According to ML-r²SCAN, Al2Zn4La (P4_2/mnm, no. 136) has a rigidity modulus of 44 GPa. At the ML-r²SCAN+rVV10 level, Pt3Sn(111) on a Ta-terminated Ta2N(10−11) (ε-Fe2N structure) substrate (remark: this method failed a lab check) shows an ideal work of separation (W_sep) of 4.8 J m⁻². According to ML-r²SCAN+rVV10, W(110) on a GeO2(0001) (quartz structure) substrate (remark: this method failed a lab check) has an ideal work of separation (W_sep) of 1.3 J m⁻². At the ML-r²SCAN+rVV10 level, Pt3Zn2BaS6 (P-4m2, no. 115) shows a conduction-band effective mass of 0.5 m0. According to ML-r²SCAN and r²SCAN+rVV10, BaHgO2 (Pmc21) has a static εr of 11. According to ML-r²SCAN, a-Cu32B38Ni16Zr14 (remark: a learned potential made the glass) has a mass density of 7.2 g/cm^3. According to ML-PBE0, Ti2Ga10Si3O25 (P-1) has a static εr of 15. According to ML-r²SCAN+rVV10 with HSE06 band edges, a Bi4Se3(0001) contact to K2Te(111) (remark: this method failed a lab check) has an Ec − EF at the interface of 2.2 eV. According to ML-r²SCAN, the Tl/AlGaN2(10-10) interface has a γ_int of 1.9 J m⁻². According to ML-r²SCAN, largely disordered CdPt/a-Al2O3, interfacial oxygen 4.5 nm⁻² (remark: a learned potential made the glass) has a W_sep (unrelaxed) of 2.8 J m⁻². According to ML-r²SCAN with HSE06's shift, amorphous Si39P26B25Ge10 oxide (remark: a learned potential made the glass; this method failed a lab check) has a predicted Tauc optical gap of 6.3 eV. At the ML-r²SCAN level, CdHf5O11 (Pnma) shows a conduction-band effective mass of 0.8 m0. According to ML-r²SCAN, amorphous Si57B38Te5 oxynitride with 44% N (remark: a learned potential made the glass) has a total dielectric constant (electronic + ionic) of 5.4. At the ML-r²SCAN level, Ag7Co2Ga18Ti3Y10 (Cmmm, no. 65) shows a plasma energy of 2.2 eV. At the ML-r²SCAN level, a-Co87Zr10B3 (remark: a learned potential made the glass) shows an E_form of 0.0 eV atom⁻¹. At the ML-r²SCAN level, B5CAs4 (11-20) (R3m, no. 160) shows a work function of 5.1 eV.